Machine-learning estimates, not calculations

formula; system; functional; result
diamond cubic Si; complex formed by a vanadium interstitial defect and a platinum substitutional; estimated HSE06; association energy (positive if bound) for (Pt_Si–vanadium_i)^• formed from Pt_Si^× + vanadium_i^• 1.24 eV
alpha-quartz SiO2; P_Si–Ba_Si; ML-predicted HSE06; association energy (positive if bound) for E_F = E_v + E_g/2 2.61 eV
monoclinic HfO2; N_i–Cu_i; ML-estimated HSE06; association energy (positive if bound) for (Cu_i–N_i)^••••• formed from Cu_i^•• + N_i^••• -0.95 eV
4H-SiC; Si_i–F_C; ML-predicted HSE06; association energy (positive if bound) for (F_C–Si_i)^•• formed from F_C^• + Si_i^• 2.5 eV